Machine-learning estimates, not calculations

Compound  Theory  Remark  Work of separation [J m⁻²]
NbSi2(0001) deposited on cubic GaN(111)A  estimated r²SCAN+rVV10  this method failed a lab check: work of separation  3.78
Cu3Au(100) deposited on SrSb2O6(10-12)  estimated r²SCAN+rVV10  this method failed a lab check: work of separation  1.66
Ni2B(101)–Ce(001) interface  estimated r²SCAN+rVV10  this method has passed no lab check, and failed one on pairs that react  3.9
Ba3Nb2O8(0001) deposited on MgGeP2(100)  estimated r²SCAN+rVV10  -  0.31
Fd-3m LuIr2(111) on P-3m1 MgBr2(0001)  estimated r²SCAN+rVV10  this method failed a lab check: work of separation  0.6
CoGa3(100) deposited on Ti2C(100)  estimated r²SCAN+rVV10  -  3.18
hexagonal Co(10-10) deposited on TaN(10-10) [P-6m2]  estimated r²SCAN+rVV10  -  2.71
SrMoO3(110)–K(110) interface  estimated r²SCAN+rVV10  this method has passed no lab check, and failed one on pairs that react  0.64
P42/mnm IrO2(101) on Fm-3m NaF(100)  estimated r²SCAN+rVV10  this method failed a lab check: work of separation  0.49
Cu(110) deposited on InOF(101)  estimated r²SCAN+rVV10  this method failed a lab check: work of separation  1.3
Li(110) deposited on TiB2(10-11)  estimated r²SCAN+rVV10  -  2.26
I4/m Ta4N5(001) on P41212 Ti5Si4(101)  estimated r²SCAN+rVV10  -  2.65
SnF4(001) deposited on LaAsTe(001)  estimated r²SCAN+rVV10  -  0.69
CoPt(001) deposited on NiAs(10-10)  estimated r²SCAN+rVV10  -  3.5
ZrRu(110) deposited on cubic ZnS(110)  estimated r²SCAN+rVV10  this method failed a lab check: work of separation  2.29
HgIn(01-12) deposited on Ag(111)  estimated r²SCAN+rVV10  -  1.59
Fm-3m CoSi2(111) on Pm-3m YPd3(111)  estimated r²SCAN+rVV10  -  3.09
Fd-3m YRh2(110) on F-43m InSb(110)  estimated r²SCAN+rVV10  this method failed a lab check: work of separation  2.36
Ni3B(001) deposited on NbP(001)  estimated r²SCAN+rVV10  -  4.8
TaRu(101) deposited on Cr3C2(101)  estimated r²SCAN+rVV10  -  4.86
Ti3InN(111) deposited on SiC(111)B [F-43m]  estimated r²SCAN+rVV10  this method failed a lab check: work of separation  4.56
I4/mmm Y2BiO2(001) on F-43m CuCl(110)  estimated r²SCAN+rVV10  this method failed a lab check: work of separation  1.98
PrMg(110) deposited on InN(11-20)  estimated r²SCAN+rVV10  this method failed a lab check: work of separation  2.44
Nb3Te4(10-10) deposited on SrSn2As2(0001)  estimated r²SCAN+rVV10  -  0.72